Output of a DFT surrogate (not calculations).

[ML-r²SCAN+rVV10] monoclinic Li2BaP2Te6·8H2O [C2/c]: mh* = 1.64 m_0
[ML-r²SCAN+rVV10] triclinic Sn4Al3BSb4S16 [P1]: mh* = 1.78 m_0